ML estimates for possibly hypothetical materials (not simulated directly).

compound	theory	remark	hole barrier from the first layer into the second [eV]
β-(Al0.375Ga0.625)2O3/β-AlGaO3 heterojunction on a (010) β-Al1.25In0.5Ga0.25O3 substrate	an ML model of a dielectric-dependent hybrid+SOC	this method failed a lab check	0.03